Within ML-r2SCAN+rVV10, melt-quenched amorphous Zn–Te–Se (15 at.% Zn, 4 at.% Te and 81 at.% Se) (remark: a learned potential made the glass) is found to have a mass density of 4.48 g/cm3.
melt-quenched amorphous ZnTiInSnOx (Zn:Ti:In:Sn = 52:21:14:13) was studied in ML-r2SCAN+rVV10 (remark: a learned potential made the glass), where its mass density equals 5.68 g/cm3.
Within ML-r2SCAN+rVV10, melt-quenched amorphous Ga–Ge–Se–S (31 at.% Ga, 9 at.% Ge, 44 at.% Se and 16 at.% S) (remark: a learned potential made the glass) is found to have a mass density of 4.40 g/cm3.
a-Fe–Cr–Si–P (60 at.% Fe, 9 at.% Cr, 9 at.% Si and 22 at.% P) was studied in ML-r2SCAN (remark: a learned potential made the glass), where its mass density equals 6.63 g/cm3.
Within ML-r2SCAN+rVV10, melt-quenched amorphous Ge–Sb–Te (40 at.% Ge, 42 at.% Sb and 18 at.% Te) (remark: a learned potential made the glass) is found to have a mass density of 5.78 g/cm3.
Within ML-r2SCAN+rVV10, melt-quenched amorphous BSrPOx (B:Sr:P = 62:25:13) (remark: a learned potential made the glass) is found to have a mass density of 2.94 g/cm3.
amorphous Bi82Si18 oxide was studied in ML-r2SCAN+rVV10 (remark: a learned potential made the glass), where its mass density equals 7.68 g/cm3.
melt-quenched amorphous zirconium titanium oxide (Zr0.92Ti0.08O2) was studied in ML-r2SCAN+rVV10 (remark: a learned potential made the glass), where its mass density equals 5.42 g/cm3.
Within ML-r2SCAN+rVV10, melt-quenched amorphous Ag–Se (4 at.% Ag and 96 at.% Se) (remark: a learned potential made the glass) is found to have a mass density of 4.45 g/cm3.
Within ML-r2SCAN+rVV10, amorphous Te63Nb27Pb10 oxide (remark: a learned potential made the glass) is found to have a mass density of 5.55 g/cm3.
amorphous Al52Ta36B12 oxynitride with 33% N was studied in ML-r2SCAN+rVV10 (remark: a learned potential made the glass), where its mass density equals 5.74 g/cm3.
Within ML-r2SCAN, amorphous Ta70Ti22Zr8 (remark: a learned potential made the glass) is found to have a mass density of 12.99 g/cm3.
Within ML-r2SCAN+rVV10, amorphous Na oxide (remark: a learned potential made the glass) is found to have a mass density of 2.83 g/cm3.
melt-quenched amorphous Y-P-Si-O-N (cation ratio Y:P:Si = 39:39:22, N/(N+O) = 0.43) was studied in ML-r2SCAN+rVV10 (remark: a learned potential made the glass), where its mass density equals 3.91 g/cm3.
melt-quenched amorphous LaZrGeOx (La:Zr:Ge = 47:42:11) was studied in ML-r2SCAN+rVV10 (remark: a learned potential made the glass), where its mass density equals 5.76 g/cm3.
Within ML-r2SCAN+rVV10, melt-quenched amorphous SnGaWOx (Sn:Ga:W = 57:25:18) (remark: a learned potential made the glass) is found to have a mass density of 6.32 g/cm3.
melt-quenched amorphous B-Si-O-N (cation ratio B:Si = 78:22, N/(N+O) = 0.5) was studied in ML-r2SCAN+rVV10 (remark: a learned potential made the glass), where its mass density equals 2.15 g/cm3.
Within ML-r2SCAN+rVV10, amorphous W52Bi34As14 oxide (remark: a learned potential made the glass) is found to have a mass density of 6.51 g/cm3.
melt-quenched amorphous zirconium silicon hafnium oxide (Si/(Zr+Si+Hf) = 0.28, Hf/(Zr+Si+Hf) = 0.11) was studied in ML-r2SCAN+rVV10 (remark: a learned potential made the glass), where its mass density equals 5.02 g/cm3.
Within ML-r2SCAN+rVV10, melt-quenched amorphous titanium yttrium oxide (Y/(Ti+Y) = 0.22) (remark: a learned potential made the glass) is found to have a mass density of 4.28 g/cm3.
Within ML-r2SCAN+rVV10, amorphous Si74Li26 oxide (remark: a learned potential made the glass) is found to have a mass density of 2.29 g/cm3.
Within ML-r2SCAN+rVV10, melt-quenched amorphous Al-Si-Sr-O-N (cation ratio Al:Si:Sr = 44:36:20, N/(N+O) = 0.23) (remark: a learned potential made the glass) is found to have a mass density of 3.23 g/cm3.
melt-quenched amorphous silicon hafnium lanthanum oxide (La/(Si+Hf+La) = 0.1, Hf/(Si+Hf+La) = 0.09) was studied in ML-r2SCAN+rVV10 (remark: a learned potential made the glass), where its mass density equals 3.20 g/cm3.
melt-quenched amorphous ZrTaHfOx (Zr:Ta:Hf = 54:40:6) was studied in ML-r2SCAN+rVV10 (remark: a learned potential made the glass), where its mass density equals 6.81 g/cm3.
Within ML-r2SCAN+rVV10, melt-quenched amorphous TeBiTaOx (Te:Bi:Ta = 44:43:13) (remark: a learned potential made the glass) is found to have a mass density of 7.15 g/cm3.
melt-quenched amorphous InZnSiOx (In:Zn:Si = 56:28:16) was studied in ML-r2SCAN+rVV10 (remark: a learned potential made the glass), where its mass density equals 5.86 g/cm3.
Within ML-r2SCAN+rVV10, amorphous Si45Sn23B19Na13 oxide (remark: a learned potential made the glass) is found to have a mass density of 3.22 g/cm3.
Within ML-r2SCAN+rVV10, melt-quenched amorphous TaHfBOx (Ta:Hf:B = 65:27:8) (remark: a learned potential made the glass) is found to have a mass density of 7.68 g/cm3.
Within ML-r2SCAN+rVV10, melt-quenched amorphous InSnZnAlOx (In:Sn:Zn:Al = 40:31:22:7) (remark: a learned potential made the glass) is found to have a mass density of 6.38 g/cm3.
Within ML-r2SCAN+rVV10, melt-quenched amorphous Si-La-O-N (cation ratio Si:La = 77:23, N/(N+O) = 0.24) (remark: a learned potential made the glass) is found to have a mass density of 3.64 g/cm3.
melt-quenched amorphous silicon germanium titanium oxide (Ge/(Si+Ge+Ti) = 0.33, Ti/(Si+Ge+Ti) = 0.22) was studied in ML-r2SCAN+rVV10 (remark: a learned potential made the glass), where its mass density equals 2.93 g/cm3.
amorphous Mg92Ta8 oxynitride with 47% N was studied in ML-r2SCAN+rVV10 (remark: a learned potential made the glass), where its mass density equals 3.54 g/cm3.